Estimates, from a fitted model

# ML-estimated atomic volume [Å³]; ML-estimated θ_D [kelvins]
GeVPd6N8 = 11.75 390
P-1 Si8CoH9I3O2 = 18.85 210
MnAsH4NO5 = 10.21 340
Gd4Ge2Se3O7 = 16.06 320
KMnC3O3 = 14.34 340
PdC4S2I2 = 24.3 150
HoAu5 = 18.75 180
Mg2BeSe3 = 22.4 300
Rh7FeBr12 = 24.1 170
PtRhTeO6 = 11.27 410
P21 Sb3WI6O6F17 = 18.45 170
P2_1 KEuSiSe4 = 28.2 170
La2Hg3Ge5 = 22.8 210
CdHg3P6C6Se6Cl2 = 22.9 160
Cl2CoO3Sb2 = 18.91 220
CsRhO2 = 20.6 220